Estimates for ideal, clean interfaces

With ML-predicted r2SCAN+rVV10, we obtain for Pm-3m Pd3Sn(100) on Pna21 BiInO3(010) (remark: this method failed a lab check: work of separation) a work of separation of 1.5 J/m².

Calculations on monoclinic Hf2Te (001) with a tetragonal Y2BiO2 (001) overlayer with ML-predicted r2SCAN+rVV10 yield a work of separation of 1.6 J/m².

Calculations on cubic TiNiSn (100) with a tetragonal ZrS (001) overlayer with ML-predicted r2SCAN+rVV10 (remark: this method failed a lab check: work of separation) yield a work of separation of 1.6 J/m².

Calculations on I41/amd Mo2N(101) on I-42d CuInSe2(110) with ML-predicted r2SCAN+rVV10 (remark: this method failed a lab check: work of separation) yield a work of separation of 2.7 J/m².